Estimated by a model fitted to DFT

With ML-predicted r2SCAN+rVV10, we obtain for cubic FeRh(100) on top of tetragonal Pt3Ge(211) a work of separation of 4.21 J/m².
With ML-predicted r2SCAN+rVV10, we obtain for rhombohedral Pt3Te4(0001) on top of orthorhombic ScSi(111) a work of separation of 0.99 J/m².
Calculations on orthorhombic CaAg(001) on top of cubic LuPd(110) with ML-predicted r2SCAN+rVV10 yield a work of separation of 1.77 J/m².
With ML-predicted r2SCAN+rVV10, we obtain for orthorhombic Cu2ZnSiS4(010) on top of trigonal ThCu2P2(10-11) a work of separation of 0.7 J/m².
With ML-predicted r2SCAN+rVV10, we obtain for trigonal TiS2(0001) on top of cubic Cu3TaTe4(110) a work of separation of 0.42 J/m².
Calculations on hexagonal Hf(10-11) on top of cubic RhSi(111) with ML-predicted r2SCAN+rVV10 yield a work of separation of 4.9 J/m².
Calculations on cubic TlCl(100) on top of cubic Cu3TaSe4(110) with ML-predicted r2SCAN+rVV10 yield a work of separation of 0.52 J/m².
With ML-predicted r2SCAN+rVV10, we obtain for orthorhombic V6Si5(010) on top of tetragonal In(110) a work of separation of 1.89 J/m².